| formula | space group | method | remark | result |
|---|---|---|---|---|
| a-SiO$_2$/a-HfO$_2$ heterostructure with a ternary oxide interlayer of 50 cation% Nb and 50 cation% Sn | - | ML-DFT (r2SCAN) | a learned potential made the glass; this method failed a lab check; the HfO2 is largely crystalline | V$_{th}$ shift -0.16 V |
| triclinic CaNi$_5$Ta$_2$O$_2$N$_6$ | P$\bar{1}$ | ML-DFT (r2SCAN) | - | ion-clamped dielectric constant 11 |